Machine-learning estimates, not calculations

LaMg(110) [Pm-3m]/WS2(0001) [P6_3/mmc] / ML-estimated r²SCAN+rVV10 (remark: this method failed a lab check: work of separation) / work of separation: 1.08 J/m²
film of Ti(0001) on Ta2O5(110) (B-type pentoxide type) / ML-estimated r²SCAN+rVV10 (remark: this method failed a lab check: a work of adhesion's change between two substrates) / work of separation: 3.05 J/m²
TiIr3(100) [Pm-3m]/Re(10-10) [P6_3/mmc] / ML-estimated r²SCAN+rVV10 / work of separation: 6.15 J/m²
film of Rh(111) on SnO2-terminated BaSnO3(001) (cubic perovskite type) / ML-estimated r²SCAN+rVV10 (remark: this method failed a lab check: a work of adhesion's change between two substrates) / work of separation: 1.98 J/m²
Ti2InN(0001) [P6_3/mmc]/GaN(10-10) [P6_3mc] / ML-estimated r²SCAN+rVV10 (remark: this method failed a lab check: work of separation) / work of separation: 3.93 J/m²
Fm-3m La(100) on Fm-3m Th(111) / ML-estimated r²SCAN+rVV10 / work of separation: 1.95 J/m²
I-4 Cu2ZnGeTe4(100) on Fm-3m NiO(100) / ML-estimated r²SCAN+rVV10 / work of separation: 0.62 J/m²
V3S(110) [I-42m]/BaAg2(011) [Imma] / ML-estimated r²SCAN+rVV10 / work of separation: 1.36 J/m²
Cs2SnCl6(100) [Fm-3m]/CaZnF4(001) [I4_1/a] / ML-estimated r²SCAN+rVV10 / work of separation: 0.23 J/m²
SrGa4(103) [I4/mmm]/BaMg2As2(10-11) [P-3m1] / ML-estimated r²SCAN+rVV10 (remark: this method failed a lab check: work of separation) / work of separation: 1.03 J/m²
Pt3Sn(111) on CoSi2(111) (fluorite structure) / ML-estimated r²SCAN+rVV10 (remark: this method has passed no lab check, and failed one on pairs that react) / work of separation: 3.25 J/m²
IrSi(011) [Pnma]/HfSi(001) [Pnma] / ML-estimated r²SCAN+rVV10 / work of separation: 2.81 J/m²
Mo(100) [Im-3m]/Ag3Sn(001) [Pmmn] / ML-estimated r²SCAN+rVV10 / work of separation: 3.19 J/m²
ScPt(111) [Pm-3m]/SrIn2P2(0001) [P6_3/mmc] / ML-estimated r²SCAN+rVV10 (remark: this method failed a lab check: work of separation) / work of separation: 2.2 J/m²
CuScS2(11-20) [P3m1]/CdSiAs2(101) [I-42d] / ML-estimated r²SCAN+rVV10 / work of separation: 0.54 J/m²
film of Cd(0001) on HfSi(210) (FeB type) / ML-estimated r²SCAN+rVV10 (remark: this method has passed no lab check, and failed one on pairs that react) / work of separation: 1.48 J/m²